Approximate values: calculated results with some random noise added.

For the 3D migration energy E_m (upper bound) of P migration by the interstitial mechanism in GeO2 (P3121, α-quartz, charge +5), approximate DFT-r2SCAN yields 2.3 eV.
What does approximate r2SCAN with HSE06 band edges give for the Schottky barrier height for holes of Mo2N on AlGaAs2(001) (remark: this method failed its lab check)? about 0.4 eV.
Our approximate DFT-HSE06 estimate of the association energy (isolated defects minus complex) for neutral pair from neutral constituents for a pair made of a substitutional Sb dopant and a substitutional Ga dopant in Si is about 1.89 eV.
What does approximate r2SCAN with HSE06 band edges give for the Schottky barrier height for electrons of the Ca5Sb3/ZnO(000-1) interface (remark: this method failed its lab check)? -0.5 eV.
[approximate r2SCAN+rVV10 with HSE06 band edges] The E_c(SrS) - E_c(Sc2Te3) for the SrS(100)/Sc2Te3(001) interface is about 1.13 eV.
Within approximate DFT-HSE06, the trap level E_t − E_v (0/-) for Sn on Si's site next to Zr on Si's site in α-quartz SiO2 (P3221) (remark: the host may rearrange around Sn_Si–Zr_Si(-1)) comes to 6.59 eV.
